amorphous As4Se57Ba39 | ML-r²SCAN+rVV10 (remark: a learned potential made the glass) | Young's modulus: 28 GPa
Li3Tm3UMo2O15 in C2/c | ML-DFT (r2SCAN) | hole mass: 5 m_e
Al (100)/ML ZrS3 junction | ML-r²SCAN+rVV10 | unrelaxed work of separation: 0.7 J/m²
monoclinic C12H16Br2 in P21/c, monoclinic | ML-hybrid DFT (HSE06) | estimated band gap: 5.0 eV
monoclinic GeTcO4 in P2/c, monoclinic, (101) face | ML-DFT (r2SCAN) | surface energy: 1.4 J/m²
tetragonal MnGaSn2Rh8 in I4/mmm, tetragonal, (112) face | an ML model of the study of adsorption in HSE06+D4 (starting from r²SCAN's structures) | adsorption energy of H by HSE06+D4: -0.9 eV
AlAsF8 in C2/m | ML-DFT (r2SCAN) | electronic permittivity by r2SCAN: 1.9
orthorhombic aluminium antimonate (AlSbO4) in Cmmm, orthorhombic, (010) face | an ML model of the study of adsorption in HSE06 (starting from r²SCAN's structures) | adsorption energy of H by HSE06: 0.8 eV
orthorhombic SrNiO2 in P212121, orthorhombic, single Ni ↔ Sr site swap, charge: 0 | ML-DFT (r2SCAN) | energy to exchange two nearby atoms: 3.1 eV
amorphous CoFeB (atomic ratio Co:Fe:B = 66:23:11) | ML-DFT (r2SCAN) (remark: a learned potential made the glass; the modulus is about 15% above a fully relaxed glass's) | Young's modulus: 163 GPa
ThZr4B8 in I4/mmm | ML-DFT (r2SCAN) | shear modulus: 161 GPa
Mo2C on diamond(111) | ML-DFT (r2SCAN) | interface energy: 3.8 J/m²